Surrogate-model predictions for real and hypothetical materials (not first-principles results):

Calculations on Ru6SnV2Al3Nb4 (#1) with ML-r²SCAN yield a R(450 nm) of 58 %.
Calculations on MnS2 (manganese sulfide) (#64) with ML-r2SCAN+rVV10 yield an rms electron group velocity at EF of 2.2 ×10⁵ m/s.